Estimates for ideal, clean interfaces

When an Y3Al5O12(100) (Ia-3d)/FeP2(101) (Pnnm) junction is calculated with estimated r2SCAN+rVV10, the separation work is 1.1 J m⁻².

We ran estimated r2SCAN+rVV10 on an AuSn(10-10) (P63/mmc)/Bi2GeTe4(0001) (R-3m) junction (remark: this method failed a lab check: work of separation) and found that its separation work is 0.4 J m⁻².

When a Ti3InN(110) (Pm-3m)/ZrGeO4(001) (I41/a) junction is calculated with estimated r2SCAN+rVV10 (remark: this method failed a lab check: work of separation), the separation work is 3.2 J m⁻².

When Au(001) on Si-ended V3Si(111) (A15 structure) is calculated with estimated r2SCAN+rVV10 (remark: this method has passed no lab check, and failed one on pairs that react), the ideal work of separation (W_sep) is 3.3 J m⁻².

When Fm-3m Rb2Se(111) on I4122 CdAs2(110) is calculated with estimated r2SCAN+rVV10, the separation work is 0.8 J m⁻².

We ran estimated r2SCAN+rVV10 on a LuPd(100) (Pm-3m)/Ta2C(10-10) (P-3m1) junction and found that its separation work is 4.6 J m⁻².

When Mg-ended aluminium diboride-type MgB2(0001) with a CuPd(110) overlayer is calculated with estimated r2SCAN+rVV10 (remark: this method has passed no lab check, and failed one on pairs that react), the ideal work of separation (W_sep) is 3.5 J m⁻².

We ran estimated r2SCAN+rVV10 on an YGe(010) (Cmcm)/Al2O3(01-12) (R-3c) junction (remark: this method failed a lab check: work of separation) and found that its separation work is 1.1 J m⁻².

When a BaTiO3(11-20) (R3m)/Tl2PtCl6(110) (Fm-3m) junction is calculated with estimated r2SCAN+rVV10, the separation work is 0.4 J m⁻².

We ran estimated r2SCAN+rVV10 on a CuInTe2(110) (I-42d)/GeO2(110) (P42/mnm) junction and found that its separation work is 0.8 J m⁻².

When P21/c TaON(111) on Pnnm InS(100) is calculated with estimated r2SCAN+rVV10, the separation work is 0.4 J m⁻².

We ran estimated r2SCAN+rVV10 on C2/m NbTe2(10-1) on R-3m AgScO2(01-12) (remark: this method failed a lab check: work of separation) and found that its separation work is 0.3 J m⁻².

We ran estimated r2SCAN+rVV10 on a Cu3Au(100) (Pm-3m)/Cs(110) (Im-3m) junction and found that its separation work is 1 J m⁻².

When a ThRh3(100) (Pm-3m)/TaAs(103) (I41md) junction is calculated with estimated r2SCAN+rVV10, the separation work is 3.9 J m⁻².

When P213 RhSi(100) on P3221 SiO2(01-11) is calculated with estimated r2SCAN+rVV10 (remark: this method failed a lab check: work of separation), the separation work is 1.6 J m⁻².

We ran estimated r2SCAN+rVV10 on P63/mmc Hf(0001) on Pnma Na2S5(110) (remark: this method failed a lab check: work of separation) and found that its separation work is 3.9 J m⁻².

When a Ni3Si(111) (Pm-3m)/CaIn2P2(0001) (P63/mmc) junction is calculated with estimated r2SCAN+rVV10 (remark: this method failed a lab check: work of separation), the separation work is 2.4 J m⁻².

We ran estimated r2SCAN+rVV10 on a Pt(111) (Fm-3m)/MoSe2(0001) (P63/mmc) junction (remark: this method failed a lab check: work of separation) and found that its separation work is 1.2 J m⁻².

When a B6O(01-12) (R-3m)/TiS3(001) (P21/m) junction is calculated with estimated r2SCAN+rVV10, the separation work is 2.2 J m⁻².

We ran estimated r2SCAN+rVV10 on a TiB2(10-12) (P6/mmm)/ZrB2(10-11) (P6/mmm) junction and found that its separation work is 3.4 J m⁻².

When P63/mmc Co(10-10) on Pm-3m RuAl(100) is calculated with estimated r2SCAN+rVV10, the separation work is 4.4 J m⁻².

When a GaS(0001) (P63/mmc)/In6WO12(0001) (R-3) junction is calculated with estimated r2SCAN+rVV10, the separation work is 0.3 J m⁻².

We ran estimated r2SCAN+rVV10 on P6/mmm ThNi2(10-11) on P63/mmc Hf2S(0001) and found that its separation work is 3.6 J m⁻².

When Fm-3m Co2MnGa(111) on Fd-3m Si(111) is calculated with estimated r2SCAN+rVV10 (remark: this method failed a lab check: work of separation), the separation work is 4.1 J m⁻².